Surrogate-model predictions

{"compound": "α-quartz SiO2", "system": "nearest-neighbour pair of the Cr_i defect and Ge on the Si sublattice", "method": "estimated HSE06", "binding energy for E_F pinned at the valence band's top [eV]": 0.11}
{"compound": "wurtzite AlN", "system": "Nb_Al substitutional defect directly beside an interstitial O atom", "method": "surrogate HSE06", "binding energy with the Fermi level at the conduction band's bottom [eV]": 0.64}
{"compound": "fluorite CeO2", "system": "extra F atom between lattice sites in the first coordination shell of substitutional Ta on the Ce site", "method": "estimated HSE06", "remark": "shallow levels aren't counted", "ε(+2/+1) − E_V [eV]": 0.53}
{"compound": "zinc-blende GaSb", "space_group": "F-43m", "system": "nearest-neighbor pair of Mg in place of one Ga atom and Cu at a Ga site", "method": "estimated HSE06", "remark": "shallow levels aren't counted", "E(-1/-2) − E_VBM [eV]": 0.28}
{"compound": "2H-MoS2", "system": "Re on Mo's site next to Re on Mo's site", "method": "ML-predicted HSE06", "binding energy of the pair in charge state +2 [eV]": -0.55}
{"compound": "monoclinic ZrO2", "system": "nearest-neighbor pair of a Li atom at an interstitial site and substitutional Mo on the Zr sublattice", "method": "ML-predicted HSE06", "remark": "shallow levels aren't counted", "transition level for +2/+1 relative to the VBM [eV]": 3.05}
{"compound": "4H-SiC", "space_group": "P63mc", "system": "complex of a Sn atom occupying a Si site and a vacant Si site", "method": "ML-HSE06", "fixed-charge binding energy for Sn_Si(0) + v_Si(0) → Sn_Si–v_Si(0) [eV]": 0.15}
{"compound": "TiO2", "space_group": "I41/amd", "system": "vacancy-mediated As diffusion, anatase, on Ti's site, paired with a vacancy of Ti, charge -3", "method": "estimated HSE06", "diffusion barrier [eV]": 2.63}
{"compound": "In2O3", "space_group": "Ia-3", "system": "Mo migration by the interstitial mechanism, bixbyite, charge +6", "method": "ML-r2SCAN", "energy barrier for diffusion (excluding formation) [eV]": 1.72}
{"compound": "InP", "system": "Ru in interstitial configuration with charge +4, zinc-blende", "method": "ML-predicted r2SCAN", "long-range migration barrier [eV]": 1.89}
{"compound": "wurtzite ZnO", "system": "nearest-neighbor pair of interstitial hydrogen and a B_Zn substitution", "method": "ML-estimated HSE06", "remark": "shallow levels aren't counted", "transition level below conduction band (+2/0) [eV]": 0.01}
{"compound": "diamond", "system": "extra Li atom between lattice sites and the P-on-C substitution on neighbouring sites", "method": "ML-predicted HSE06", "binding energy (positive if they attract) (between neutral defects) [eV]": 2.61}